amorphous antimony-tellurium-selenium (4 at.% Sb, 88 at.% Te and 8 at.% Se) by ML-r2SCAN+rVV10 (remark: a learned potential made the glass) -> formation energy 0.11 eV/atom
P6/mmm LaZn5(10-10) on I4/mmm Ca4P2O(001), fit 2 by ML-r2SCAN+rVV10 (remark: this method failed a lab check) -> work of separation 1.24 J/m²
KB3S5 (P1, no. 1) by ML-r2SCAN and r2SCAN+rVV10 -> static dielectric constant 6.45
Ca5Lu2ZrO10 (P-3c1, no. 165) by an ML model of an optimally tuned hybrid with spin-orbit coupling -> estimated band gap 6.31 eV